{"compound": "monolayer PtTe2 on Re(10-10)", "method": "ML-r²SCAN+rVV10", "unrelaxed work of separation [J/m²]": 2.49}
{"compound": "monolayer Bi2Se3 supported on Ru (11-20)", "method": "ML-r²SCAN+rVV10", "unrelaxed work of separation [J/m²]": 5.01}
{"compound": "monolayer GeS on IrO2(110)", "method": "ML-r²SCAN+rVV10", "unrelaxed work of separation [J/m²]": 2.77}
{"compound": "monolayer MoTe2 on Sn(101)", "method": "ML-r²SCAN+rVV10", "unrelaxed work of separation [J/m²]": 0.40}
{"compound": "monolayer SnO supported on Ta2Se", "method": "ML-r²SCAN+rVV10", "unrelaxed work of separation [J/m²]": 0.23}
{"compound": "monolayer PdSe2 supported on Ti2CCl2", "method": "ML-r²SCAN+rVV10", "unrelaxed work of separation [J/m²]": 0.22}
{"compound": "monolayer WS2 supported on Ag (100)", "method": "ML-r²SCAN+rVV10", "unrelaxed work of separation [J/m²]": 0.68}
{"compound": "monolayer MoSe2 supported on ZrSiS", "method": "ML-r²SCAN+rVV10", "unrelaxed work of separation [J/m²]": 0.30}